Estimates, from a fitted model

# ML-estimated fundamental gap [electron volts]; ML-estimated energy of formation [eV per atom]; ML-estimated Debye temperature θ_D [kelvins]; ML-estimated volume modulus [GPa]
CuAlS$_{1.4}$Se$_{0.6}$: 3.2 -0.94 340 91
La0.7Y0.25Eu0.05Al0.25Fe0.75O3: 2.4 -3.00 470 163
Na$_2$Si$_2$Hg$_{2.95}$Mg$_{0.05}$S$_8$: 2.9 -0.74 200 32.2
Bi$_{6.98}$Y$_{0.02}$S$_5$F$_{11}$: 2.3 -1.70 220 46.0
HAl$_3$Se$_5$: 3.3 -0.87 220 23.5
RhI$_{0.2}$Br$_{2.8}$: 1.4 -0.56 150 22.4
Ba$_2$AsScSe$_5$: 1.7 -1.62 220 42.4
Ga(TlS)$_3$: 1.9 -0.54 140 21.6